Machine-learning estimates, not calculations

crystal, space group, system, method, result
diamond, -, Mg on C's site next to interstitial Ni, ML-HSE06, binding energy of the 0 complex 4.17 eV
cubic GaAs, -, Co_i interstitial paired with a Co atom at an interstitial site, ML-HSE06, binding energy in the neutral charge state -0.04 eV
CdTe, -, "Mo_int in charge state +2, zinc-blende", surrogate r2SCAN, diffusion barrier 0.97 eV
zinc-blende InP, F-43m, P substituting for In beside Ca substituting for In, ML-predicted HSE06, binding energy for Ca_In(-1) + P_In(+1) → Ca_In–P_In(0) 0.51 eV